Machine-learning estimates, not calculations

ScAl$_{3}$(111) grown on MoC(10$\bar{1}$0); surrogate r²SCAN+rVV10; work of separation 3.69 J/m²
Pm-3m HfIr3(100) on I41/amd Sn(110); surrogate r²SCAN+rVV10; work of separation 3.87 J/m²
YB$_{12}$(110) grown on Cu$_{3}$Ge(100); surrogate r²SCAN+rVV10; work of separation 2.68 J/m²
Pm-3m LaPd3(100) on P4/mmm FePt(001); surrogate r²SCAN+rVV10; work of separation 4.07 J/m²
La(111)/NbSi$_{2}$(0001) (C40 structure) interface; surrogate r²SCAN+rVV10 (remark: this method has passed no lab check, and failed one on pairs that react); work of separation 2.87 J/m²
Pnma Ru4Si3(010) on P-6m2 WC(11-20); surrogate r²SCAN+rVV10; work of separation 4.04 J/m²
Sm$_{2}$O$_{2}$Te(103) grown on PbSe(110); surrogate r²SCAN+rVV10; work of separation 0.59 J/m²
I4/mmm Y2BiO2(101) on P63/mmc Zr2InN(0001); surrogate r²SCAN+rVV10; work of separation 2.33 J/m²
SrPd$_{2}$(100) grown on ZnGa$_{2}$Se$_{4}$(001); surrogate r²SCAN+rVV10 (remark: this method failed a lab check: work of separation); work of separation 2.5 J/m²
ScCl$_{3}$(0001) grown on SnSb$_{2}$Te$_{4}$(0001); surrogate r²SCAN+rVV10; work of separation 0.15 J/m²
Pt(110) grown on Ni$_{3}$C(10$\bar{1}$4); surrogate r²SCAN+rVV10; work of separation 4.3 J/m²
LaInO$_{3}$(110) grown on Ta$_{3}$N$_{5}$(110); surrogate r²SCAN+rVV10; work of separation 2.02 J/m²
Fm-3m TaN(100) on I-42d AgAlSe2(101); surrogate r²SCAN+rVV10 (remark: this method failed a lab check: work of separation); work of separation 1.11 J/m²
RuAl(110) grown on LaOBr(001); surrogate r²SCAN+rVV10 (remark: this method failed a lab check: work of separation); work of separation 0.47 J/m²
Ta$_{3}$S$_{2}$(010) grown on Ni$_{2}$Si(001); surrogate r²SCAN+rVV10; work of separation 1.12 J/m²
ZrRh$_{3}$(111) grown on SrTl(100); surrogate r²SCAN+rVV10; work of separation 2.54 J/m²
MgO(100) grown on BaSnO$_{3}$(110); surrogate r²SCAN+rVV10; work of separation 0.9 J/m²
LaTe(100) grown on BaTe(100); surrogate r²SCAN+rVV10 (remark: this method failed a lab check: work of separation); work of separation 0.45 J/m²
Cd(0001) on Na2O(111) (antifluorite structure); surrogate r²SCAN+rVV10 (remark: this method failed a lab check: a work of adhesion's change between two substrates); work of separation 0.49 J/m²
CoPt(001) grown on BaNb$_{2}$O$_{6}$(010); surrogate r²SCAN+rVV10 (remark: this method failed a lab check: work of separation); work of separation 1.25 J/m²
Ta$_{5}$Ge$_{3}$(110) grown on Ag(110); surrogate r²SCAN+rVV10; work of separation 2.54 J/m²
Nb(110) grown on TaAs(001); surrogate r²SCAN+rVV10; work of separation 4.93 J/m²
Fm-3m PtIn2(111) on P63/mcm Hf5Si3(0001); surrogate r²SCAN+rVV10; work of separation 3.46 J/m²
Ca(001) on LiTaO3(11−20) (lithium niobate structure); surrogate r²SCAN+rVV10 (remark: this method failed a lab check: a work of adhesion's change between two substrates); work of separation 1.59 J/m²
PrH$_{2}$(110) grown on TaN(10$\bar{1}$1) [P$\bar{6}$2m]; surrogate r²SCAN+rVV10; work of separation 2.11 J/m²
Pm-3m YAg(100) on P-3m1 Ta2C(01-11); surrogate r²SCAN+rVV10; work of separation 2.89 J/m²
InGaP$_{2}$(112) [zincblende (110)] grown on CuBSe$_{2}$(101); surrogate r²SCAN+rVV10; work of separation 1.05 J/m²
ZrTe$_{3}$(10$\bar{1}$) grown on Ru(0001); surrogate r²SCAN+rVV10; work of separation 2.25 J/m²
P63/mmc TaS2(0001) on Pbam Y4C5(110); surrogate r²SCAN+rVV10; work of separation 1.68 J/m²
Nb$_{5}$B$_{6}$(010) grown on TiGa$_{3}$(112); surrogate r²SCAN+rVV10; work of separation 3.79 J/m²
P63/mcm Nb5N6(0001) on Pm-3m TiTc(100); surrogate r²SCAN+rVV10; work of separation 2.8 J/m²
Im-3m W(110) on P-4m2 InGaP2(100) [zincblende (110)]; surrogate r²SCAN+rVV10 (remark: this method failed a lab check: work of separation); work of separation 3.12 J/m²